{"compound": "AlScO₃(110)", "space_group": "C2/c, no. 15", "system": "from the bulk band edges", "method": "ML-r2SCAN", "ionization energy [eV]": 7.0}
{"compound": "Ba₂Si₃O₈(31-1)", "space_group": "C2/m, no. 12", "system": "from the bulk band edges", "method": "ML-HSE06", "ionization energy [eV]": 6.7}